Approximate values: calculated results with some random noise added.

Q: What is the approximate PBE0 metastable ε(0/1−) − E_v for an As-for-Si substitution paired with a Ge-for-Si substitution in low quartz (SiO2)? A: 4.8 eV.
If approximate r2SCAN meta-GGA is used for a Te-for-As substitution paired with a vacant As site in GaAs (remark: the host may rearrange around Te_As–v_As(0); Te_As–v_As can rearrange into a lower defect), the resulting metastable ε(1+/0) − E_v is -0.1 eV.
The value we adopt for the approximate HSE06 + SOC ΔE_c (second layer relative to the first layer) of the AlSb0.5625As0.4375–Ga0.3125In0.6875As heterointerface, strained to InP (110) is about -0.69 eV.
Using approximate HSE06 hybrid DFT, we find that the pair binding energy (energy released on pairing) for neutral pair from neutral constituents for Sn at a substitutional site paired with a Ge vacancy in Ge is 0.5 eV.
Modelling diffusion of Nb-site Zn via Nb vacancies in Nb with approximate r2SCAN meta-GGA, one finds that the E_b(sol–vac) (attraction positive) is 0.36 eV.
In approximate HSE06 hybrid DFT, the barrier to migration along the (0 0 1) plane associated with interstitial Au diffusion in bulk 2H-MoS2 (No. 194, q=+1) (remark: r2SCAN's barrier changed by -0.11 eV from the smaller supercell to the larger, so it may not be converged in the cell's size) is about 0.7 eV.
Approximate r2SCAN meta-GGA predicts the upper bound on the 3D migration barrier for interstitial vanadium diffusion in monoclinic HfO2 (No. 14, q=+2, unpaired electrons: 3) to be about 3.04 eV.
